Crystal & Symmetry & Theory & m$_{dh}$* [m_e] \\
\hline
MnN$_{4}$H$_{8}$Cl$_{2}$ (bis(hydrazine)manganese(II) chloride) & P$\bar{3}$, No. 147 & ML-r2SCAN+rVV10 & 14.8 \\
Cs$_{2}$TlScCl$_{6}$ & Fm$\bar{3}$m, No. 225 & ML-r2SCAN+U+rVV10 & 2.40 \\
C$_{15}$H$_{16}$ClN$_{3}$O$_{4}$ & P$\bar{1}$, No. 2 & ML-r2SCAN+rVV10 & 9.3 \\
CsK$_{2}$Pa$_{3}$H$_{6}$I$_{16}$Br$_{8}$ & P$\bar{1}$, No. 2 & ML-r2SCAN+rVV10 & 4.8 \\
Hf$_{2}$Pd$_{2}$AlSn & I$\bar{4}$2d, No. 122 & ML-r2SCAN & 5.1 \\
ZnH$_{3}$SBr$_{3}$ & Pmc2$_{1}$, No. 26 & ML-r2SCAN+rVV10 & 3.84 \\
Rb$_{2}$LiNp$_{3}$O$_{12}$ & R$\bar{3}$m, No. 166 & ML-r2SCAN & 6.1 \\
ZnUO$_{4}$ (zinc uranate) & P2$_{1}$/c, No. 14 & ML-r2SCAN & 3.79 \\
C$_{19}$H$_{18}$Co$_{2}$ & P$\bar{1}$, No. 2 & ML-r2SCAN+rVV10 & 12.2 \\
C6H16Cl4N2S4Pd & P-1 & ML-r2SCAN+rVV10 & 12.8 \\
ThHfSi$_{2}$O$_{8}$ & I$\bar{4}$m2, No. 119 & ML-r2SCAN & 4.1 \\
Sr$_{4}$PdMo$_{2}$O$_{9}$ & P1, No. 1 & ML-r2SCAN & 7.9 \\
MgMn$_{2}$O(PO$_{4}$)$_{2}$ & Pnma, No. 62 & ML-r2SCAN+U & 3.88 \\
Mn$_{11}$Fe(VO$_{4}$)$_{12}$ & Pm, No. 6 & ML-r2SCAN+U & 5.0 \\
Li$_{2}$HgPdCl$_{6}$ & I4/m, No. 87 & ML-r2SCAN+rVV10 & 6.3 \\
Cs2GeSe3 & C2/m & ML-r2SCAN+rVV10 & 3.9 \\
V$_{4}$Ge$_{4}$As$_{3}$I$_{9}$O$_{48}$ & R3c, No. 161 & ML-r2SCAN & 13.8 \\
Rb$_{2}$LaAtO$_{6}$ & Fm$\bar{3}$m, No. 225 & ML-r2SCAN & 11.2 \\
ZnNb$_{2}$(P$_{2}$O$_{7}$)$_{3}$ & P2$_{1}$/c, No. 14 & ML-r2SCAN+U & 9.4 \\
SrCd(OH)$_{2}$Br$_{2}$ & P3m1, No. 156 & ML-r2SCAN+rVV10 & 5.9 \\
Ag$_{7}$LaFe$_{6}$O$_{2}$(PO$_{4}$)$_{8}$ & P$\bar{1}$, No. 2 & ML-r2SCAN+U & 8.8 \\
Ca3AlN3 & P21/c & ML-r2SCAN & 6.8 \\
Rb$_{8}$Ca$_{5}$FeH$_{20}$ & P4mm, No. 99 & ML-r2SCAN & 24.8 \\
Cs$_{4}$CuInP$_{2}$ & R32, No. 155 & ML-r2SCAN+rVV10 & 4.9 \\
Rb$_{3}$TiCl$_{6}$ & P2$_{1}$/c, No. 14 & ML-r2SCAN+U+rVV10 & 9.9 \\
Mn$_{6}$O$_{7}$F$_{5}$ & Cm, No. 8 & ML-r2SCAN+U+rVV10 & 8.5 \\
Rb2Ba2US6 & C2/m & ML-r2SCAN+rVV10 & 4.3 \\
K$_{2}$S$_{5}$ (potassium pentasulfide) & P2$_{1}$2$_{1}$2$_{1}$, No. 19 & ML-r2SCAN+rVV10 & 6.3 \\
Y$_{3}$Zn$_{2}$Sb$_{3}$O$_{14}$ & R$\bar{3}$m, No. 166 & ML-r2SCAN & 4.5 \\
Gd$_{3}$CF$_{5}$ & C2/c, No. 15 & ML-r2SCAN & 8.0 \\
CsHBr$_{2}$ & I4/mcm, No. 140 & ML-r2SCAN+rVV10 & 4.6 \\
CdHfS$_{3}$ & Pm$\bar{3}$m, No. 221 & ML-r2SCAN+rVV10 & 2.50 \\